Machine-learning estimates, not calculations

monoclinic Pt3Si(11-1)/TaN(11-20) [P-62m] junction by estimated r²SCAN+rVV10 -> work of separation 1.86 J/m²
orthorhombic Pd2B(110)/tetragonal Nb4O5(100) junction by estimated r²SCAN+rVV10 -> work of separation 3.03 J/m²
Pm-3m LiTl(100) on P41212 SiO2(001) by estimated r²SCAN+rVV10 (remark: this method failed a lab check: work of separation) -> work of separation 2.26 J/m²
cubic YPd3(110)/orthorhombic BiInO3(100) junction by estimated r²SCAN+rVV10 (remark: this method failed a lab check: work of separation) -> work of separation 2.18 J/m²
cubic Cu3Au(111)/monoclinic HfS3(001) junction by estimated r²SCAN+rVV10 (remark: this method failed a lab check: work of separation) -> work of separation 0.7 J/m²
P63/mmc NiSb(10-11) on Cmcm YGe(010) by estimated r²SCAN+rVV10 -> work of separation 2.58 J/m²
Au(111)/YAlO3(100) (orthorhombic perovskite structure) interface by estimated r²SCAN+rVV10 (remark: this method failed a lab check: a work of adhesion's change between two substrates) -> work of separation 0.98 J/m²
hexagonal Zr(0001)/tetragonal Ta5Si3(211) junction by estimated r²SCAN+rVV10 -> work of separation 3.97 J/m²
Im-3m Mo(100) on I4/mcm Pt3Ge(211) by estimated r²SCAN+rVV10 -> work of separation 4.67 J/m²
cubic CeO2(110)/orthorhombic perovskite NdRhO3(100) junction by estimated r²SCAN+rVV10 -> work of separation 1.85 J/m²
hexagonal Cr2AlC(0001)/trigonal GaPO4(0001) junction by estimated r²SCAN+rVV10 (remark: this method failed a lab check: work of separation) -> work of separation 2.42 J/m²
I4/mmm K2MgH4(001) on Fm-3m CaF2(111) by estimated r²SCAN+rVV10 -> work of separation 0.24 J/m²
tetragonal W2B(101)/tetragonal NbP(001) junction by estimated r²SCAN+rVV10 -> work of separation 4.57 J/m²
hexagonal Tb(10-11)/cubic ZrN(100) junction by estimated r²SCAN+rVV10 -> work of separation 2.18 J/m²
hexagonal close-packed Os(10-10)/cubic ZrB12(100) junction by estimated r²SCAN+rVV10 -> work of separation 4.62 J/m²
cubic SrTl(111)/trigonal GaPO4(0001) junction by estimated r²SCAN+rVV10 (remark: this method failed a lab check: work of separation) -> work of separation 2.67 J/m²
L12 PaIr3(100)/tetragonal V3B2(100) junction by estimated r²SCAN+rVV10 -> work of separation 6.86 J/m²
Cu(001)/PtSi(011) (MnP structure) interface by estimated r²SCAN+rVV10 (remark: this method has passed no lab check, and failed one on pairs that react) -> work of separation 2.88 J/m²
cubic Nb3Sn(111)/face-centered cubic Ag(111) junction by estimated r²SCAN+rVV10 -> work of separation 2.38 J/m²
I4/mmm La2O2Te(103) on R-3m RbSmSe2(10-14) by estimated r²SCAN+rVV10 -> work of separation 0.91 J/m²
rhombohedral Cs2O(0001)/trigonal CaZn2As2(0001) junction by estimated r²SCAN+rVV10 -> work of separation 0.38 J/m²
face-centered cubic Pt(100)/hexagonal ScAl3C3(0001) junction by estimated r²SCAN+rVV10 (remark: this method failed a lab check: work of separation) -> work of separation 3.2 J/m²
Pnma IrGe(001) on R-3m Bi2Te2S(0001) by estimated r²SCAN+rVV10 (remark: this method failed a lab check: work of separation) -> work of separation 0.63 J/m²
Nb(110) on NiGe(011) (MnP structure) by estimated r²SCAN+rVV10 (remark: this method has passed no lab check, and failed one on pairs that react) -> work of separation 3.39 J/m²